Wherever a method is named below, the value is a machine-learned estimate of what it would give, not a calculation or measurement. Some random noise has been added.

In ML-HSE06, the total binding energy (energy released on assembling the neutral cluster from isolated neutral defects) associated with a monovacancy with two N and one B substituted in its first shell in diamond-cubic germanium is 3.6 eV.
As for a nearest-neighbor Re_Mg–Pdᵢ pair in B1 magnesium oxide, the pairing energy (neutral pair from neutral constituents, energy released on pairing) with ML-HSE06 comes out at 1.4 eV.
For the relaxed separation work of a film of Nb(110) on LiYF4(101) (scheelite type) with H at 0.83 monolayer coverage at the interface (remark: this method failed a lab check: a work of adhesion's change between two substrates), ML-r²SCAN+rVV10 yields about 0.54 J m-2.
Estimated binding energy (positive if they attract) (between neutral defects) for nitrogen in an interstitial position complexed with substitutional hydrogen ($\mathrm{N_{i}}$–$\mathrm{H_{Ge}}$) in Ge (germanium) (ML-HSE06): 2.6 eV.
With ML-r2SCAN, the dopant segregation energy (best interface site relative to the semiconductor interior, negative if the interface is preferred) for the IrO2/Si(110) interface with Ge on the Si sublattice (remark: an idealized interface) is about -0.2 eV.
In ML-r2SCAN, the minimum segregation energy (interface minus semiconductor interior, at the most favourable site) associated with V3Rh (relaxed from COD 1538188) on Ge(111) with the Mo_i defect at the interface (remark: an idealized interface) is -3.50 eV.
With exchange and correlation described by ML-HSE06, the pairing energy (isolated defects minus complex) for neutral defects for a defect pair of a substitutional La impurity at the Ge site and Zr in an interstitial position (La_Ge–Zrᵢ) in zinc-blende SiGe (ordered alloy) is 2.6 eV.
Next is the interface between Os(0001) and GeO2(110) (rutile structure) containing N at an areal density of 2.8 nm^-2 (remark: not checked against measurements), where ML-r2SCAN puts the relaxed separation energy per unit area at about 0.7 J m-2.
Density functional theory with ML-HSE06 puts the binding energy (positive if they attract) (between neutral defects) for Ba incorporated on the Zr sublattice adjacent to an Ag interstitial in ZrSiO$_{4}$ (I4$_{1}$/amd) at 6.0 eV.
In the case of a vacancy of Al next to S on O's site in rhombohedral LaAlO3 (R-3c), the association energy (energy cost of separating the pair) for neutral pair from neutral constituents from ML-HSE06 is about 1.6 eV.
